Neural-network predictions for known or invented materials:

Q: What does ML-r²SCAN give for Zn6Fe5Ni3PIr in P-6m2, No. 187?
A: The width of the hyperbolic region is 0.000 eV.

Q: What does ML-r²SCAN give for Sc3RhPd2Pb3 in P-62m, No. 189?
A: The width of the hyperbolic region is 0.240 eV.

Task: estimate the ML-r²SCAN result for ScGd3C4 in P2/c, No. 13.
Answer: width of the hyperbolic region 0.000 eV

Task: estimate the ML-r²SCAN result for Mg8Zn7MoIr4 in P2/c, No. 13.
Answer: width of the hyperbolic region 0.000 eV

Task: estimate the ML-r²SCAN result for Ni3Rh2PdGa3 in P-62m, No. 189.
Answer: width of the hyperbolic region 0.000 eV

Q: What does ML-r²SCAN give for LaNbPt in P4/nmm?
A: The width of the hyperbolic region is 0.000 eV.

Task: estimate the ML-r²SCAN result for HfIr2Pt in P4/mmm, No. 123.
Answer: width of the hyperbolic region 0.000 eV

Task: estimate the ML-r²SCAN result for Sr2Zn4In3Al in P-4m2, No. 115.
Answer: width of the hyperbolic region 0.000 eV

Task: estimate the ML-r²SCAN result for Ga8GeV3Se4 in R-3m, No. 166.
Answer: width of the hyperbolic region 0.000 eV

Task: estimate the ML-r²SCAN result for SrTi3Al8 in R3m, No. 160.
Answer: width of the hyperbolic region 0.000 eV

Q: What does ML-r²SCAN give for Ti2Nb7NiRh6Au in Cmm2?
A: The width of the hyperbolic region is 0.000 eV.

Q: What does ML-r²SCAN give for Sc3CoAl in C2/m?
A: The width of the hyperbolic region is 0.000 eV.

Q: What does ML-r²SCAN give for CoNi2C2 in I4/mmm, No. 139?
A: The width of the hyperbolic region is 0.000 eV.

Q: What does ML-r²SCAN give for Cu2PtGa in Pmmn, No. 59?
A: The width of the hyperbolic region is 0.000 eV.

Task: estimate the ML-r²SCAN result for Hf5Ge5MoAs7 in Cm, No. 8.
Answer: width of the hyperbolic region 0.000 eV

Q: What does ML-r²SCAN give for Ni2Sn in I4/mmm, No. 139?
A: The width of the hyperbolic region is 0.000 eV.

Q: What does ML-r²SCAN give for SrLa2Cu2 in P4/mbm?
A: The width of the hyperbolic region is 0.000 eV.

Q: What does ML-r²SCAN give for Ba2Cr3CuSn4 in P-4m2?
A: The width of the hyperbolic region is 0.000 eV.

Q: What does ML-r²SCAN give for Nb8Al3Si6Ag2C4 in P4/mmm, No. 123?
A: The width of the hyperbolic region is 0.000 eV.

Q: What does ML-r²SCAN give for Ta2Ti3Zn9Co5Rh12 in Pmmm, No. 47?
A: The width of the hyperbolic region is 0.000 eV.

Q: What does ML-r²SCAN give for Cu2In in P63/mmc, No. 194?
A: The width of the hyperbolic region is 0.000 eV.

Task: estimate the ML-r²SCAN result for Sb3TaNp2 in Imma, No. 74.
Answer: width of the hyperbolic region 0.000 eV

Task: estimate the ML-r²SCAN result for Mn4Nb3Au2 in C2/m, No. 12.
Answer: width of the hyperbolic region 0.000 eV

Q: What does ML-r²SCAN give for Sr2Pt2Ni3Ge in I-4m2, No. 119?
A: The width of the hyperbolic region is 0.000 eV.

Task: estimate the ML-r²SCAN+rVV10 result for CaIn4PbSe8 in R3m, No. 160.
Answer: width of the hyperbolic region 0.000 eV

Q: What does ML-r²SCAN give for In2SbZnN in P21/m, No. 11?
A: The width of the hyperbolic region is 0.000 eV.

Q: What does ML-r²SCAN give for La3Gd3Mg6Co4Pt2 in Cmce, No. 64?
A: The width of the hyperbolic region is 0.000 eV.

Task: estimate the ML-r²SCAN result for PtRb2Ag6 in Immm, No. 71.
Answer: width of the hyperbolic region 0.000 eV

Task: estimate the ML-r²SCAN result for Ba2Au4GaGe in R-3m, No. 166.
Answer: width of the hyperbolic region 0.000 eV

Q: What does ML-r²SCAN give for La8In32SbAs3 in P3m1, No. 156?
A: The width of the hyperbolic region is 0.000 eV.

Task: estimate the ML-r²SCAN result for Ta6RhIr5 in Immm, No. 71.
Answer: width of the hyperbolic region 0.000 eV

Task: estimate the ML-r²SCAN+U result for Sr3Ti2NbO9 in P-3m1, No. 164.
Answer: width of the hyperbolic region 0.000 eV